Pr2Fe3Si5 (space group Ibam), (211) surface
functional: ML-DFT (r2SCAN)
surface energy: 1.44 J/m^2

monoclinic PdIrGe2 (space group No. 11), (21-1) facet
functional: ML-DFT (r2SCAN)
surface energy: 1.44 J/m^2

hexagonal RePtN2 (space group No. 187), (21-30) facet
functional: ML-DFT (r2SCAN)
surface energy: 2.41 J/m^2

orthorhombic Ta3NbC4 (space group No. 65), (201) facet
functional: ML-DFT (r2SCAN)
surface energy: 1.69 J/m^2